Estimates, from a fitted model

Tl₃Ga [Pm-3m]'s ML-estimated enthalpy of formation is 0.03 eV/atom.
FeClS's ML-estimated enthalpy of formation is -0.84 eV/atom.
AsGeO₄ [I4₁/amd]'s ML-estimated enthalpy of formation is -1.51 eV/atom.
La₁.₄Yb₀.₆Zr₂O₇'s ML-estimated enthalpy of formation is -3.85 eV/atom.